Formula; Space group; Case; Functional; Remark; Result
PtCu6Au; Fm-3m; -; ML-r2SCAN meta-GGA; -; bulk modulus 176 GPa
Na2BiScS4; P2/m; scandium interstitial migration, ion charge: 1, path: the easiest; ML-r²SCAN on a learned potential's paths; -; migration barrier 1.45 eV
La2MnCo4Si3; P-4m2; -; ML-r2SCAN meta-GGA; -; energy of formation -0.48 eV per atom
amorphous Sb80Sr20 oxide; -; -; ML-r2SCAN meta-GGA; a learned potential made the glass; predicted gap with tail states 2.62 eV
Mg8Fe3BiO18; P-3c1; -; ML-HSE06 hybrid DFT; -; predicted band gap 0.00 eV
Pmc21 AlGaN2(100) [wurtzite (11-20)] on Fm-3m RbH(100); -; -; ML-r²SCAN+rVV10 with HSE06 band edges; -; valence offset (film less substrate) 1.47 eV
Sc5CZn4; P4/mmm; -; ML-r2SCAN meta-GGA; -; plasma frequency 3.45 eV
ScNi5Ge2; Immm; (1 0 1)-oriented surface; ML-r2SCAN meta-GGA; -; work function 4.05 eV
Rb4Mg3Tl2Si3Te12; P1; -; ML-r2SCAN meta-GGA; -; electronic permittivity by r2SCAN 5.65
Ta12Cu4Ni3W; Immm; (0 1 1)-oriented surface; ML-RPBE; -; adsorption energy of S by RPBE -3.11 eV
BaAu2SnS4; C2221; potassium dopant on a barium site; ML-r²SCAN+rVV10 with HSE06 band edges; further charges may be stable; transition level above valence band (0/-1) 0.01 eV
a-Zr18.4Hf8.4Si6.5Sr5O42N19.7; -; -; ML-r²SCAN+rVV10; a learned potential made the glass; Young's modulus 123 GPa